Estimates for ideal, clean interfaces

Fm-3m Rh (111)/R32 Ni3S2 (21-31) stack; ML-r²SCAN+rVV10; W_sep: 2.57 J/m2
C2/m BaBiO3 (010)/P-4m2 InGaSb2 (100) [zincblende (110)] stack; ML-r²SCAN+rVV10; W_sep: 1.41 J/m2
R-3m RbPrSe2 (0001)/P-3m1 Ho2O2Se (0001) stack; ML-r²SCAN+rVV10; W_sep: 0.22 J/m2
Fm-3m LaSb (100)/Fm-3m Na2Se (110) stack; ML-r²SCAN+rVV10 (remark: this method failed a lab check: work of separation); W_sep: 0.75 J/m2
P6222 NbGe2 (0001)/P42/mnm CoGa3 (111) stack; ML-r²SCAN+rVV10; W_sep: 2.43 J/m2
P4/mmm FePt(001) on Fm-3m YP(100); ML-r²SCAN+rVV10; W_sep: 2.54 J/m2
I41md NbP (001)/P63/mmc CuScO2 (10-10) stack; ML-r²SCAN+rVV10 (remark: this method failed a lab check: work of separation); W_sep: 2.4 J/m2
R-3c Ni3C (01-12)/F-43m BP (110) stack; ML-r²SCAN+rVV10 (remark: this method failed a lab check: work of separation); W_sep: 3.34 J/m2